Formula  Space group  Theory  Predicted band gap in the presence of spin-orbit coupling [eV]
C<sub>5</sub>O<sub>5</sub>NIBr  #2  ML-HSE  1.9
C20H26Cl4F2N8P4  P-1  ML-HSE  4.9
BaBeS<sub>2</sub>  #15  ML-HSE  3.3
Sr<sub>2</sub>NiIrGe<sub>2</sub>  #72  ML-r2SCAN+rVV10  0.0
Na<sub>21</sub>SrB<sub>7</sub>As<sub>18</sub>  #15  ML-HSE  1.7
NiBi<sub>2</sub>Nb<sub>8</sub>O<sub>8</sub>F<sub>32</sub>  #3  ML-r2SCANh  4.6
BaZn<sub>15</sub>Si<sub>16</sub>As<sub>16</sub>P<sub>16</sub>  #5  ML-r2SCANh  1.8
LaInSeS<sub>2</sub>  #11  ML-r2SCAN+rVV10  1.7